"Zn₀.₈S₀.₇Ga₀.₂P₀.₃","ML-estimated band gap","2.83 electronvolts"
Al4CdSb2As2S    ML-estimated energy gap    1.56 electronvolts
At room temperature the ML-estimated band gap E_g of nickel stannate (NiSnO₃) is approximately 3.17 eV.
Moreover, Sm₂Ru₂S₂O₅ has an ML-estimated band gap of 1.93 electron volts.
Here we consider TlSrCuTe₃, which has an ML-estimated band gap energy of 0.46 electron volts.
In what follows, the ML-estimated energy gap of Te4SnCu0.1Sb1.9 is taken as 0.43 electronvolts.
fwiw the ML-estimated bandgap of Mn₂TiSe₆ is 0.34 eV
<!-- Al₄Se₇Sr ML-estimated forbidden gap: 3.9 eV -->
Bear in mind that AlCl₀.₁₅F₂.₈₅ has an ML-estimated bandgap of 12.3 eV.
Thanks — so monoclinic Ag₂Al₂SiSe₆ (space group Cc) has an ML-estimated forbidden gap of 2.38 eV, right?
# ML-estimated band gap of K4BiSbCl12: 2.24 eV
> what's the room-temperature ML-estimated band gap of K2.97Na0.03WO4F?
5.11 eV